Estimates for ideal, clean interfaces

Fm-3m LiF(100) covered by I4/mmm SnF4(001) | ML-predicted r2SCAN+rVV10 | work of separation 0.11 J/m²